Machine-learning estimates, not calculations

Q: What does ML-estimated r²SCAN+rVV10 give for Cd(0001) on NbN(001) (rock salt structure) (remark: this method has passed no lab check, and failed one on pairs that react)?
A: The work of separation is 1.11 J/m².

Task: estimate the ML-estimated r²SCAN+rVV10 result for a hexagonal PdTe(10$\bar{1}$0)/tetragonal V$_3$B$_2$(110) junction.
Answer: work of separation 3.39 J/m²

Q: What does ML-estimated r²SCAN+rVV10 give for the interface between Rh(111) and TaN-ended TaN(11$\bar{2}$1) (ε-TaN structure) (remark: this method has passed no lab check, and failed one on pairs that react)?
A: The work of separation is 4.08 J/m².

Task: estimate the ML-estimated r²SCAN+rVV10 result for the interface between Ir(001) and Al-ended V$_2$AlC(0001) (211 MAX type) (remark: this method has passed no lab check, and failed one on pairs that react).
Answer: work of separation 5.46 J/m²